ML-r2SCAN with HSE06 band edges gives an YCo2 contact to diamond (111) (remark: this method failed a lab check) an n-type Schottky barrier height of 3.92 eV.

ML-r2SCAN with HSE06 band edges gives ErSb on SiGe(001) (remark: this method failed a lab check; 4f levels left out) an n-type Schottky barrier height of 0.46 eV.

ML-r2SCAN with HSE06 band edges predicts that CuS on SiGe(110) (remark: this method failed a lab check) has an n-type Schottky barrier height of 0.58 eV.

ML-r2SCAN with HSE06 band edges gives an Au3In contact to CdS (10-10) (remark: this method failed a lab check) an n-type Schottky barrier height of 0.37 eV.

ML-r2SCAN with HSE06 band edges gives a Nb2Se3 contact to Ge (111) (remark: this method failed a lab check) an n-type Schottky barrier height of 0.53 eV.

ML-r2SCAN with HSE06 band edges predicts that Zr2Rh on β-Ga2O3(010) (remark: this method failed a lab check) has an n-type Schottky barrier height of 0.10 eV.

ML-r2SCAN with HSE06 band edges gives a ZrCo2 contact to Si (110) (remark: this method failed a lab check) an n-type Schottky barrier height of 0.40 eV.

ML-r2SCAN with HSE06 band edges predicts that a Pd3B contact to O-terminated diamond (111) (remark: this method failed a lab check) has an n-type Schottky barrier height of 3.49 eV.